{"formula": "K7Sb7Te7SeO44", "sg": "Cm", "case": "(001) surface, from the bulk band edges", "xc": "ML-r2SCAN", "ionization energy [eV]": 5.8}
{"formula": "Li2C2O4·8H2O", "sg": "No. 2", "case": "(0 0 1) surface, from the bulk band edges", "xc": "ML-HSE06", "ionization energy [eV]": 6.9}
{"formula": "GaHfBO5", "sg": "No. 14", "case": "(1 0 2) surface, from the bulk band edges", "xc": "ML-r2SCAN", "ionization energy [eV]": 7.8}
{"formula": "Cs4V3F10", "sg": "No. 64", "case": "(1 0 0) surface, from the bulk band edges", "xc": "ML-r2SCAN", "ionization energy [eV]": 2.4}
{"formula": "SrMg2V2O8", "sg": "I41cd", "case": "(100) surface, from the bulk band edges", "xc": "ML-r2SCAN+U", "ionization energy [eV]": 7.7}
{"formula": "Bi2(SO4)3", "sg": "No. 148", "case": "(0001) surface, from the bulk band edges", "xc": "ML-HSE06", "ionization energy [eV]": 8.5}
{"formula": "AgAl2AsSe2", "sg": "No. 119", "case": "(0 0 1) surface, from the bulk band edges", "xc": "ML-HSE06", "ionization energy [eV]": 5.3}
{"formula": "Ag2ZnMnO4", "sg": "No. 13", "case": "(1 1 0) surface, from the bulk band edges", "xc": "ML-HSE06", "ionization energy [eV]": 6.1}
{"formula": "Nd2Mg2BHN4", "sg": "No. 62", "case": "(1 0 1) surface, from the bulk band edges", "xc": "ML-r2SCAN", "remark": "4f levels left out", "ionization energy [eV]": 3.3}
{"formula": "Rb8ZrMo6O24", "sg": "C2/m", "case": "(10-1) surface, from the bulk band edges", "xc": "ML-r2SCAN", "ionization energy [eV]": 6.7}
{"formula": "RbSrSb", "sg": "No. 161", "case": "(01-12) surface, from the bulk band edges", "xc": "ML-r2SCAN+rVV10", "ionization energy [eV]": 2.9}
{"formula": "ordered CaMg0.5Hg0.5S2", "sg": "No. 121", "case": "(3 1 -1) surface, from the bulk band edges", "xc": "ML-HSE06", "ionization energy [eV]": 6.2}
{"formula": "In2AlN3", "sg": "No. 44", "case": "(0 1 0) surface, from the bulk band edges", "xc": "ML-r2SCAN", "ionization energy [eV]": 5.5}
{"formula": "CsCuBr3", "sg": "No. 20", "case": "(0 1 1) surface, from the bulk band edges", "xc": "ML-HSE06", "ionization energy [eV]": 7.0}
{"formula": "MgRuF6", "sg": "P-31c", "case": "(0001) surface, from the bulk band edges", "xc": "ML-r2SCAN", "ionization energy [eV]": 8.1}
{"formula": "PbCaS2", "sg": "No. 8", "case": "(0 1 0) surface, from the bulk band edges", "xc": "ML-HSE06", "ionization energy [eV]": 4.8}
{"formula": "LiMgGaP2", "sg": "No. 43", "case": "(0 1 1) surface, from the bulk band edges", "xc": "ML-HSE06", "ionization energy [eV]": 4.7}
{"formula": "CsLuHgTe3", "sg": "No. 63", "case": "(0 2 1) surface, from the bulk band edges", "xc": "ML-HSE06", "ionization energy [eV]": 4.6}
{"formula": "Ca4GaNbS8", "sg": "No. 14", "case": "(0 0 1) surface, from the bulk band edges", "xc": "ML-HSE06", "ionization energy [eV]": 5.9}
{"formula": "CaVO3", "sg": "No. 63", "case": "(0 1 0) surface, from the bulk band edges", "xc": "ML-HSE06", "ionization energy [eV]": 5.5}
{"formula": "Ba3ZnRu2O9", "sg": "No. 194", "case": "(0001) surface, from the bulk band edges", "xc": "ML-r2SCAN", "ionization energy [eV]": 4.6}
{"formula": "Rb3P6N11", "sg": "No. 213", "case": "(1 1 0) surface, from the bulk band edges", "xc": "ML-r2SCAN", "ionization energy [eV]": 4.6}
{"formula": "PbScO(AsO4)", "sg": "No. 15", "case": "(1 0 -1) surface, from the bulk band edges", "xc": "ML-r2SCAN", "ionization energy [eV]": 6.9}
{"formula": "Gd2Th2O7", "sg": "P21/c", "case": "(10-1) surface, from the bulk band edges", "xc": "ML-HSE06", "ionization energy [eV]": 6.2}